Estimates, from a fitted model

For each compound: ML-estimated static dielectric constant ε(0); ML-estimated formation enthalpy [eV/atom]; ML-estimated band gap [eV]
Be1 Ge2 O7 Sr2: 9 -2.72 5.42
Ba1 Ge1 Mo1 O6: 13 -2.37 3.39
Ba2ErNbY0.008Lu0.008O6.032: 38 -3.44 3.81
Nb1.128O0.3S1.7: 21 -1.39 0.37
Ga3 O9 Sr3 Y1 (R-3, no. 148): 12 -2.92 4.85
Ba2 Co1 S7 Si2: 9 -1.46 2.69
CuTi0.58Ir0.42O3: 23 -1.63 1.11
Mg1 O3 Sn1 (R-3, no. 148): 10 -2.43 4.65